Surrogate-model predictions

- wurtzite GaN, interstitial cobalt next to manganese at the gallium position: surrogate HSE06 hybrid DFT complex binding energy for (Mn_{Ga}–Co_{i})^{0} formed from Mn_{Ga}^{-1} + Co_{i}^{+1} (energy released on pairing) 0.98 eV
- rutile SnO2 (P42/mnm), Ba on Sn's site next to Si on O's site: estimated HSE06 hybrid DFT complex binding energy for (Ba_{Sn}–Si_{O})^{+4} formed from Ba_{Sn}^{0} + Si_{O}^{+4} (energy released on pairing) 5.67 eV
- cubic O3Y2, hafnium at the yttrium position next to chlorine at the oxygen position: ML-HSE06 hybrid DFT complex binding energy for (Cl_{O}–Hf_{Y})^{-1} formed from Cl_{O}^{-1} + Hf_{Y}^{0} (energy released on pairing) 0.71 eV
- zinc-blende Si0.5Ge0.5, germanium vacancy next to lithium at the silicon position, an ordered alloy: ML-predicted HSE06 hybrid DFT complex binding energy for (Li_{Si}–V_{Ge})^{-3} formed from Li_{Si}^{-2} + V_{Ge}^{-1} (energy released on pairing) 1.4 eV
- ordered Hf0.5Zr0.5O2 (Pc, No. 7), silicon at the zirconium position next to indium at the zirconium position, an ordered alloy: ML-estimated HSE06 hybrid DFT complex binding energy for (In_{Zr}–Si_{Zr})^{+1} formed from In_{Zr}^{0} + Si_{Zr}^{+1} (energy released on pairing) 0.43 eV
- cubic AsB (F-43m, No. 216), boron vacancy next to calcium at the boron position: ML-estimated HSE06 hybrid DFT complex binding energy for (Ca_{B}–V_{B})^{-1} formed from Ca_{B}^{-1} + V_{B}^{0} (energy released on pairing) 1.32 eV
- diamond cubic Si (Fd-3m), interstitial O next to interstitial vanadium (V, which isn't a vacancy): ML-HSE06 hybrid DFT complex binding energy for (O_{i}–vanadium_{i})^{+2} formed from O_{i}^{0} + vanadium_{i}^{+2} (energy released on pairing) 0.58 eV
- monoclinic HfO2 (P21/c), Na on Hf's site next to Se on O's site: ML-HSE06 hybrid DFT complex binding energy for (Na_{Hf}–Se_{O})^{-3} formed from Na_{Hf}^{-3} + Se_{O}^{0} (energy released on pairing) 0.77 eV
- GaInO4Zn (P2/m, No. 10), boron at the indium position next to silver at the gallium position, an ordered alloy: ML-HSE06 hybrid DFT complex binding energy for EF = Ev + Eg/2 (energy released on pairing) 0.65 eV
- α-Ge, tellurium–vacancy pair: ML-predicted HSE06 hybrid DFT complex binding energy for n-type limit, EF = Ec (energy released on pairing) 2.7 eV
- 4H-SiC (P63mc), interstitial Fe next to interstitial Ni: estimated HSE06 hybrid DFT complex binding energy for (Fe_{i}–Ni_{i})^{-1} formed from Fe_{i}^{0} + Ni_{i}^{-1} (energy released on pairing) 0.69 eV
- 2H-Se2W (P6_3/mmc, No. 194), interstitial sodium next to titanium at the tungsten position: ML-estimated HSE06 hybrid DFT complex binding energy for (Ti_{W}–Na_{i})^{-1} formed from Ti_{W}^{-2} + Na_{i}^{+1} (energy released on pairing) 0.82 eV
- α-quartz GeO2, nitrogen at the oxygen position next to magnesium at the germanium position: ML-HSE06 hybrid DFT complex binding energy for (Mg_{Ge}–N_{O})^{-1} formed from Mg_{Ge}^{-1} + N_{O}^{0} (energy released on pairing) 1.08 eV
- bixbyite In2O3 (Ia-3, No. 206), tungsten at the indium position next to tellurium at the oxygen position: ML-predicted HSE06 hybrid DFT complex binding energy for EF = Ev + Eg/2 (energy released on pairing) 0.25 eV
- zinc-blende CdTe (F-43m, No. 216), potassium at the cadmium position next to beryllium at the cadmium position: ML-HSE06 hybrid DFT complex binding energy for (Be_{Cd}–K_{Cd})^{-1} formed from Be_{Cd}^{0} + K_{Cd}^{-1} (energy released on pairing) 0.29 eV
- zinc-blende AsGa, interstitial carbon next to copper at the gallium position: ML-predicted HSE06 hybrid DFT complex binding energy for (Cu_{Ga}–C_{i})^{0} formed from Cu_{Ga}^{-1} + C_{i}^{+1} (energy released on pairing) 1.46 eV
- α-quartz SiO2 (P3221), B on Si's site next to Se on O's site: ML-predicted HSE06 hybrid DFT complex binding energy for neutral pair from neutral constituents (energy released on pairing) 2.38 eV
- zinc-blende InP (F-43m, No. 216), tantalum at the indium position next to sulfur at the phosphorus position: ML-predicted HSE06 hybrid DFT complex binding energy for neutral pair from neutral constituents (energy released on pairing) 0.32 eV
- α-Al2O3 (R-3c), Fe on Al's site next to Re on Al's site: estimated HSE06 hybrid DFT complex binding energy for (Fe_{Al}–Re_{Al})^{+4} formed from Fe_{Al}^{+1} + Re_{Al}^{+3} (energy released on pairing) -0.63 eV
- beta-Ga2O3 (C2/m, No. 12), phosphorus at the oxygen position next to chlorine at the oxygen position: ML-predicted HSE06 hybrid DFT complex binding energy for neutral pair from neutral constituents (energy released on pairing) 2.08 eV
- zircon-type HfO4Si, yttrium at the hafnium position next to indium at the silicon position: surrogate HSE06 hybrid DFT complex binding energy for (In_{Si}–Y_{Hf})^{0} formed from In_{Si}^{+1} + Y_{Hf}^{-1} (energy released on pairing) 0.54 eV
- CuAu-type In0.5Ga0.5As, interstitial potassium next to beryllium at the gallium position, an ordered alloy: ML-estimated HSE06 hybrid DFT complex binding energy for p-type limit, EF = Ev (energy released on pairing) 0.36 eV
- N2OSi2 (Cmc2_1, No. 36), interstitial copper next to a nitrogen vacancy: estimated HSE06 hybrid DFT complex binding energy for (V_{N}–Cu_{i})^{-2} formed from V_{N}^{-1} + Cu_{i}^{-1} (energy released on pairing) 1.66 eV
- 2H-MoS2 (P63/mmc), Cl on S's site next to O on S's site: ML-HSE06 hybrid DFT complex binding energy for p-type limit, EF = Ev (energy released on pairing) 0.16 eV
- w-AlN, yttrium at the aluminum position next to tin at the aluminum position: ML-predicted HSE06 hybrid DFT complex binding energy for (Sn_{Al}–Y_{Al})^{+1} formed from Sn_{Al}^{+1} + Y_{Al}^{0} (energy released on pairing) -0.02 eV
- bixbyite O3Sc2, tin at the scandium position next to fluorine at the oxygen position: ML-predicted HSE06 hybrid DFT complex binding energy for (F_{O}–Sn_{Sc})^{+2} formed from F_{O}^{+1} + Sn_{Sc}^{+1} (energy released on pairing) -0.36 eV
- monoclinic O2Zr, lanthanum at the zirconium position next to iron at the zirconium position: ML-estimated HSE06 hybrid DFT complex binding energy for (Fe_{Zr}–La_{Zr})^{+1} formed from Fe_{Zr}^{+1} + La_{Zr}^{0} (energy released on pairing) 0.71 eV
- tetragonal SrTiO3 (I4/mcm), C on Sr's site next to Si on O's site: ML-estimated HSE06 hybrid DFT complex binding energy for (C_{Sr}–Si_{O})^{-2} formed from C_{Sr}^{0} + Si_{O}^{-2} (energy released on pairing) 2.2 eV
- rhombohedral perovskite AlLaO3, strontium at the aluminum position next to sodium at the aluminum position: surrogate HSE06 hybrid DFT complex binding energy for (Na_{Al}–Sr_{Al})^{-3} formed from Na_{Al}^{-2} + Sr_{Al}^{-1} (energy released on pairing) -0.15 eV
- C (Fd-3m, No. 227), carbon interstitial next to a substitutional antimony atom: ML-estimated HSE06 hybrid DFT complex binding energy for (Sb_{C}–C_{i})^{+1} formed from Sb_{C}^{+1} + C_{i}^{0} (energy released on pairing) 1.64 eV
- cuprite Cu2O, copper vacancy next to lanthanum at the copper position: ML-estimated HSE06 hybrid DFT complex binding energy for (La_{Cu}–V_{Cu})^{+1} formed from La_{Cu}^{+2} + V_{Cu}^{-1} (energy released on pairing) 1.99 eV